CuZr on amorphous ZrO2 with 7 O/nm² between them by ML-r2SCAN meta-GGA (remark: a learned potential made the glass; this method failed a lab check) → effective work function 3.68 eV